{"formula": "FeCaN₂", "sg": "I-42d", "xc": "ML-DFT (r2SCAN)", "Poisson's ratio ν": 0.360}
{"formula": "Sc2LuSb3", "sg": "I4/mmm", "xc": "ML-r2SCAN+rVV10", "Poisson's ratio ν": 0.250}
{"formula": "TbTiVN4", "sg": "P212121", "xc": "ML-DFT (r2SCAN)", "Poisson's ratio ν": 0.301}
{"formula": "ZnHg₂Se₂Br₂", "sg": "C2/c", "xc": "ML-r2SCAN+rVV10", "Poisson's ratio ν": 0.339}
{"formula": "W₆In₃Zn₄Ti₉Ca₂", "sg": "P4/mmm", "xc": "ML-DFT (r2SCAN)", "Poisson's ratio ν": 0.282}
{"formula": "CaFe2Ga9", "sg": "P6/mmm", "xc": "ML-DFT (r2SCAN)", "Poisson's ratio ν": 0.251}
{"formula": "Zr6GeTe", "sg": "Pm-3", "xc": "ML-DFT (r2SCAN)", "Poisson's ratio ν": 0.328}
{"formula": "Cu₂ScY", "sg": "P4/mmm", "xc": "ML-DFT (r2SCAN)", "Poisson's ratio ν": 0.302}